Machine-learning estimates for real and hypothetical materials:

We ran ML-r2SCAN on tetragonal potassium lutetium tetrafluoride (P4/nbm, tetragonal) (remark: without LO-TO splitting) and found that its highest optical phonon frequency at Γ is 459 1/cm.
When tetragonal HfNi₂O₇Ta₃ (I4mm, tetragonal) is calculated with ML-r2SCAN, the modulus of elasticity in shear is 107 GPa.